Neither calculated nor measured, every value below is a machine-learned model's estimate of what the named method would find. Some random noise has been added.

With ML-r2SCAN, the dopant segregation energy (best interface site relative to the semiconductor interior, negative if the interface is preferred) for a substitutional Bi atom placed at the Re-on-Si(111) interface (remark: an idealized interface) is -0.6 eV.
Density functional theory with ML-r2SCAN puts the solute segregation energy (energy with the dopant at its preferred interface site less that with it in the semiconductor) for one B atom in place of a host Si atom at the buried interface of amorphous Y0.8Ta0.2O1.7-covered SiGe3(001) (remark: an idealized interface; a learned potential made the glass) at -0.4 eV.
The ML-r2SCAN solute segregation energy (energy with the dopant at its preferred interface site less that with it in the semiconductor) for the N interstitial located at the Si3Ge(001)/amorphous Al0.5Ca0.5O0.91N0.23 boundary (remark: an idealized interface; a learned potential made the glass) is about -2.24 eV.
According to ML-r2SCAN, the interface segregation energy for a single P atom replacing Si placed at the VGe2-on-Si(111) interface (remark: an idealized interface) equals about -1.2 eV.
For a single Pd interstitial at the interface between Fe and Ge(110) (remark: an idealized interface), the interface segregation energy (referenced to the dopant inside the semiconductor, negative if the best interface site attracts it) at the ML-r2SCAN level of theory is -1.2 eV.
System: interstitial S at the plane of contact between Ca5Ge3 and SiGe(001) (remark: an idealized interface); functional: ML-r2SCAN; interfacial segregation energy (energy at the preferred interface site, taking the semiconductor interior as zero): about -5.0 eV.
As for an interstitial Ru atom placed at the CoSi-on-Si(110) interface (remark: an idealized interface), the dopant segregation energy with ML-r2SCAN comes out at -2.8 eV.
